Machine-learning estimates, not calculations

ML-r2SCAN+rVV10 run on Fm-3m Pd(110) on P212121 Ag2GeO3(010) (remark: this method failed a lab check: work of separation) finished: work of separation (WoS) = 2 J m-2
ML-r2SCAN+rVV10 run on copper(111)/hafnium nitride (100) junction finished: work of separation (WoS) = 2.6 J m-2
ML-r2SCAN+rVV10 run on I4/mmm NbPd3(101) on P21/c MoO2(10-1) finished: work of separation (WoS) = 3.1 J m-2
ML-r2SCAN+rVV10 run on Im-3 IrAs3(100) on Fm-3m SrSe(100) finished: work of separation (WoS) = 0.5 J m-2
ML-r2SCAN+rVV10 run on TiGa3(101)/dinickel germanide (100) junction finished: work of separation (WoS) = 3 J m-2
ML-r2SCAN+rVV10 run on titanium aluminide (101)/aluminum nitride (10−10) (wurtzite structure) interface (remark: this method failed its lab check) finished: interfacial cleavage energy = 3 J m-2
ML-r2SCAN+rVV10 run on palladium(001)/zirconia(210) (polar orthorhombic hafnia structure) interface (remark: this method failed a lab check: a work of adhesion's change between two substrates) finished: interfacial cleavage energy = 1.4 J m-2
ML-r2SCAN+rVV10 run on indium(101)/Co2MnSi(110) junction finished: work of separation (WoS) = 2.2 J m-2
ML-r2SCAN+rVV10 run on ZrPtGe(101)/tantalum hemicarbide (10-10) junction finished: work of separation (WoS) = 4.3 J m-2
ML-r2SCAN+rVV10 run on antimony(0001)/ScAl3N4(010) [wurtzite (11-20)] junction (remark: this method failed a lab check: work of separation) finished: work of separation (WoS) = 0.5 J m-2
ML-r2SCAN+rVV10 run on magnesium indium sulfide (100)/Cu3VS4(100) junction finished: work of separation (WoS) = 0.6 J m-2
ML-r2SCAN+rVV10 run on Pnma LaLuO3(100) on Pnma LaScO3(100) finished: work of separation (WoS) = 2.8 J m-2
ML-r2SCAN+rVV10 run on ruthenium(0001)/Nb3Au(110) junction finished: work of separation (WoS) = 5.4 J m-2
ML-r2SCAN+rVV10 run on vanadium dihydride (111)/bismuth oxytelluride (101) junction (remark: this method failed a lab check: work of separation) finished: work of separation (WoS) = 0.7 J m-2
ML-r2SCAN+rVV10 run on calcium fluoride (110)/beryllium sulfide (110) junction finished: work of separation (WoS) = 0.8 J m-2
ML-r2SCAN+rVV10 run on Pm-3m NdCd(110) on I4/mmm Bi2O2Se(103) (remark: this method failed a lab check: work of separation) finished: work of separation (WoS) = 2.3 J m-2